This document contains no calculations or measurements, only machine-learned estimates of what each named method would give. Some random noise has been added.

Estimated HSE06 hybrid DFT predicts the association energy (neutral pair from neutral constituents, energy cost of separating the pair) for Te replacing O adjacent to As replacing Ti (Te(O)–As(Ti)) in rutile titanium dioxide (P42/mnm, No. 136) to be 0.0 eV.
The estimated HSE06 hybrid DFT data give the pair binding energy for neutral defects (positive means attraction) for the cadmium-cobalt pair (Cd_Zn–Co_Zn) in cubic ZnS as 1.0 eV.
Here the attachment energy (one extra neutral interstitial joining a neutral cluster, positive if bound) for the vanadium interstitial added to a complex of one vacancy and three Ge on adjoining lattice sites in Si-I is given by estimated HSE06 hybrid DFT as about 3.0 eV.
Question: For La on Ge's site next to interstitial C in zinc-blende SiGe (F-43m, an ordered alloy), what is the binding energy of the complex for neutral defects (positive = bound) in estimated HSE06 hybrid DFT? Answer: about 2.49 eV.
For reference, the estimated HSE06 hybrid DFT E$_b$ (neutral pair from neutral constituents, positive if bound) for the $\mathrm{Bi_{Te}}$–$\mathrm{Be_{Cd}}$ pair in CdTe is 0.2 eV.
The short answer is that the estimated r²SCAN+rVV10 relaxed separation work (lower of the values for leaving the impurity on the film or on the substrate) for Al (111) on AlF3 (01-12) (rhombohedral trifluoride type) with 4.9e14 atoms/cm² of Si where the two meet (remark: this method failed a lab check: a work of adhesion's change between two substrates) is 0.5 J m⁻².
Modelling Sc at an interstitial site located at the SiGe (001)/W boundary (remark: an idealized interface) with estimated r2SCAN meta-GGA, one finds that the bulk-to-interface transfer energy (dopant energy at the best interface site minus that in the semiconductor) is about -2.5 eV.
When Fe on Si's site next to interstitial Pd in zinc-blende SiGe (F-43m, an ordered alloy) is treated with estimated HSE06 hybrid DFT, the Eb (positive if bound) for neutral pair from neutral constituents is 1.5 eV.
With exchange and correlation described by estimated r2SCAN meta-GGA, the relaxed separation energy per unit area for Ti-terminated Ti2AlC (0001) (211 MAX type) coated with Pb (001), with B at 0.38 monolayer coverage at the boundary (remark: not checked against measurements) is 2.0 J m⁻².
Within estimated r2SCAN meta-GGA, the relaxed separation work for In (101) on MoSi-terminated Mo3Si (001) (A15 type) with H at a dose of 3.4e14 cm^-2 where the two meet (remark: not checked against measurements) comes to 1.4 J m⁻².
With the estimated HSE06 hybrid DFT functional, the pairing energy (energy cost of separating the pair) for neutral pair from neutral constituents for Br on As's site next to Te on As's site in zinc-blende GaAs (F-43m) works out to about -0.5 eV.
Estimated r2SCAN meta-GGA predicts the dopant segregation energy (best interface site relative to the semiconductor interior, negative if the interface is preferred) for a single Te atom replacing Si at the junction of amorphous Ti0.8Si0.2O2 and SiGe (001) (remark: an idealized interface; a learned potential made the glass) to be -1.0 eV.
